Estimates, from a fitted model

Columns: ML-estimated atomic volume [Å³]; ML-estimated bulk modulus K [GPa]
TaBrF8 15.95 12
P₀.₉₈Ta₀.₀₂H₆SN₃ 10.70 14
Tb₃B₂Cl₃O₆ 15.01 90
RbFeBP₂HO₉ 12.18 56
Y₂(SeO₃)₃ [P6₃/m, No. 176] 15.66 26
CsPb₀.₂Sn₀.₈I₃ 46.0 14
Cs2Eu2CoSi4O12F2 15.22 73
Se₅AlSb₂ 26.9 26
Hf₂Pd₂Pb 19.10 140
Y₃Ge₄Pt₄ [Immm, No. 71] 18.56 140
TbH₂BrO₂ 13.02 58
HNa3O4Te 14.01 33
GeP₂H₁₆Eu₆N₂ 12.83 35
YS₂Ge₂ 21.7 62
Sr2HfMgCuF12 13.29 66
YbIn₀.₈Pb₀.₂ 28.5 46
Sr₅Ge₃O₁₃ [P6₃/m, No. 176] 15.42 80
Ba₂EuBrO₄ [P4/mmm, No. 123] 19.64 65
Ba3Co2O6 [R-3c] 15.45 110
GdGeIr2C 15.48 180
Gd₃Pd₅Ga₁₉ 17.69 90
Ba₀.₃₉La₁.₆₁NiO₄.₀₈ 13.44 130
RbCrS₇P₂ 23.9 19
Rb₂V₂MnAs₂O₁₂ 15.11 53
BaSn4Pd2S6 23.3 47
Ca₂Ni₃F₁₀ 12.40 80
N₆SeO₂ 14.79 12
Nd₂Fe₁₇N₃ 12.64 140
KZnCoF₆ 13.63 51
Tl₂ZnC₄As₄ 23.0 31
La₃WI₃ 35.3 28
MgGa₂As₂O₇ 13.99 59